## BaIrP2 in Fmm2, orthorhombic
ML-r2SCAN results
N(E_F): 0.459 per eV per atom